# Learned estimates of DFT results for materials that may not exist

[ML-r2SCAN with HSE06 band edges] AlN (0001) covered by TiS (remark: this method failed a lab check): n-type Schottky barrier = 1.63 eV
[ML-r2SCAN+rVV10] a-Zn0.69W0.17Si0.14O1.48 (remark: a learned potential made the glass): formation energy E_f = -2.00 eV per atom
[ML-r2SCAN] Fe3Cu2Mo2O10 (space group Pmm2): bulk modulus B0 = 142 GPa
[ML-r2SCAN] GdTa4In (space group F-43m), (111) surface: surface energy per unit area = 1.83 J/m2